the GaAsSb (Sb fraction 0.75)/GaAs heterojunction on AlAs₀.₉₃₇₅Sb₀.₀₆₂₅(001) was studied in ML-HSE06 + SOC (remark: this method failed a lab check), where its valence band offset ΔEv (positive if lower in GaAs) equals 0.83 eV.